Surrogate-model predictions for possibly hypothetical materials

* 2L-PbAs2Te4: ML-r²SCAN+rVV10 (remark: this method failed a lab check) interlayer separation energy 0.342 J m-2
* bilayer FeC2N2S2: ML-r²SCAN+rVV10 (remark: this method failed a lab check) interlayer separation energy 0.217 J m-2
* 2L-Ca(OH)2(H2O): ML-r²SCAN+rVV10 (remark: this method failed a lab check) interlayer separation energy 0.580 J m-2
* 2L-HfS2: ML-r²SCAN+rVV10 (remark: this method failed a lab check) interlayer separation energy 0.273 J m-2